Estimates for ideal, clean interfaces

Crystal, Theory, Remark, Result
hexagonal Cr₂AlC(0001) on top of cubic Cu(100), ML-r2SCAN+rVV10, -, work of separation per unit area 4.32 J/m²
interface between Ga(010) and Re-terminated rhenium diboride-type ReB₂(0001), ML-r2SCAN+rVV10, "this method has passed no lab check, and failed one on pairs that react", interface separation energy 3.63 J/m²
cubic Ta(111) on top of cubic Li(110), ML-r2SCAN+rVV10, -, work of separation per unit area 2.22 J/m²
tetragonal Mo₅Si₃(110) on top of rhombohedral TlSbTe₂(101̄4), ML-r2SCAN+rVV10, this method failed a lab check: work of separation, work of separation per unit area 2.26 J/m²
Pm-3m LuPd(110) on P-3m1 Co2AlSi2(01-11), ML-r2SCAN+rVV10, -, work of separation per unit area 2.85 J/m²
cubic LuMg(100) on top of orthorhombic MgSiN₂(100), ML-r2SCAN+rVV10, this method failed a lab check: work of separation, work of separation per unit area 2.43 J/m²
P63/mmc AuSn(10-10) on P63/mmc Nd(0001), ML-r2SCAN+rVV10, -, work of separation per unit area 2.41 J/m²
interface between Ru(0001) and fluorite-type PbF₂(111), ML-r2SCAN+rVV10, this method failed a lab check: a work of adhesion's change between two substrates, interface separation energy 1.03 J/m²
I4/mmm MoSi2(001) on Pm-3m K3OI(100), ML-r2SCAN+rVV10, this method failed a lab check: work of separation, work of separation per unit area 1.56 J/m²
tetragonal Y₂BiO₂(001) on top of cubic TiRu(110), ML-r2SCAN+rVV10, -, work of separation per unit area 2.68 J/m²
trigonal Ti₃O(101̄0) on top of orthorhombic Na₂PtO₂(011), ML-r2SCAN+rVV10, this method failed a lab check: work of separation, work of separation per unit area 2.49 J/m²
cubic Cu(100) on top of cubic InSb(110), ML-r2SCAN+rVV10, this method failed a lab check: work of separation, work of separation per unit area 1.54 J/m²
tetragonal KN₃(100) on top of cubic Si(111), ML-r2SCAN+rVV10, -, work of separation per unit area 0.82 J/m²
cubic HfN(100) on top of hexagonal Sr(101̄1), ML-r2SCAN+rVV10, -, work of separation per unit area 0.99 J/m²
rhombohedral LiCoO₂(0001) on top of HfO₂(011) (Pbca), ML-r2SCAN+rVV10, -, work of separation per unit area 1.85 J/m²
cubic LuMg(100) on top of tetragonal CuBSe₂(101), ML-r2SCAN+rVV10, this method failed a lab check: work of separation, work of separation per unit area 2.69 J/m²